Estimated by a model fitted to DFT

According to surrogate HSE06, Fe on Hf's site next to N on O's site in HfO2 (Pca21) has a binding energy (positive if they attract) (between neutral defects) of 1.34 eV.